Surrogate-model predictions for possibly hypothetical materials (not calculations):

triclinic AsCd₂Rb₃S₇Sr₂ [P-1] was studied in ML-r2SCAN+rVV10, where its heat of formation equals -1.3 eV per atom.
Within ML-r2SCAN, orthorhombic GaIrSr₃ [Pmmn] is found to have a heat of formation of -0.3 eV per atom.